Estimates, from a fitted model

# ML-estimated lattice constant a [ångströms]
S<sub>2</sub>In<sub>2</sub>Pr (space group I4/mmm) | 4.302
K<sub>0.56</sub>Sr<sub>0.44</sub>Fe<sub>2</sub>As<sub>2</sub> (potassium strontium iron arsenide) (space group I4/mmm) | 3.873
Sb<sub>3.38</sub>As<sub>0.62</sub> (space group R-3m) | 4.313
CaSm<sub>2</sub>Zn<sub>2</sub>S<sub>6</sub> (calcium samarium zinc sulfide) (space group I4/mmm) | 6.74
V<sub>0.95</sub>Sc<sub>0.05</sub>Al<sub>3</sub> intermetallic (space group I4/mmm) | 3.838
Ca<sub>2</sub>LiReS<sub>6</sub> (calcium lithium rhenium sulfide) (space group Fm-3m) | 9.70
Mn<sub>4</sub>Se<sub>6</sub>N<sub>12</sub>S (space group I-43m) | 9.65
Mg<sub>3</sub>Al<sub>18</sub>Re<sub>2</sub> intermetallic (space group Fd-3m) | 11.09
Co<sub>0.9</sub>Ni<sub>0.1</sub>Ga<sub>3</sub> intermetallic (space group Im-3) | 7.19
YMo2 (space group P63/mmc) | 6.75
LaCd<sub>3</sub>Ga<sub>7</sub> intermetallic (space group R-3c) | 8.84
Mg<sub>3</sub>SmIrO<sub>6</sub> (magnesium samarium iridium oxide) (space group R-3c) | 8.35
BaAl<sub>9</sub>B<sub>2</sub> (barium aluminum boride) (space group P6/mmm) | 6.302
Sr(BeB)<sub>2</sub> (space group I4/mcm) | 4.258
SrCu8Si4 (space group I4/m) | 9.29
Eu<sub>3</sub>BiO (europium bismuth oxide) (space group Pm-3m) | 4.886
Sr<sub>6</sub>In<sub>17</sub>Au<sub>6</sub> intermetallic (space group I-43m) | 5.665
BaFe<sub>4</sub>S<sub>8</sub>Sr (space group P-31m) | 7.79
Dy<sub>3</sub>WN (dysprosium tungsten nitride) (space group Pm-3m) | 5.495
Mn<sub>2.6</sub>Pt<sub>0.4</sub>O (manganese platinum oxide) (space group P-43m) | 4.518
Ba3GdSi2O9 (space group P63/mmc) | 7.48
TlSbGe<sub>3</sub>Se<sub>9</sub> (space group P-6c2) | 7.86
K2SnF6 (space group P-3m1) | 5.627
BeGd2Se4 (space group Fd-3m) | 11.17
AgS2 (space group Pa-3) | 6.71
ErCoSb (erbium cobalt antimonide) (space group F-43m) | 6.64
Fe<sub>0.8</sub>Mn<sub>0.2</sub>Al<sub>2</sub>O<sub>4</sub> (iron manganese aluminum oxide) (space group Fd-3m) | 8.34
MnSi4 (space group I4/m) | 6.059
Ca<sub>3</sub>Bi<sub>0.55</sub>Pb<sub>0.45</sub>N (calcium bismuth lead nitride) (space group Pm-3m) | 5.242
Na<sub>3</sub>CrO<sub>3</sub>F<sub>3</sub> (space group R3) | 5.867
B<sub>7</sub>ClCu<sub>3</sub>Se<sub>13</sub> (space group F-43c) | 9.43
Re0.46W0.54C (space group Fm-3m) | 3.903